Surrogate-model predictions

ML-estimated HSE06 gives silicon substituting for hafnium paired with an extra, interstitial chromium atom in polar orthorhombic HfO2 an association energy for Si_Hf(0) + Cr_i(+3) → Si_Hf–Cr_i(+3) of 1.55 eV.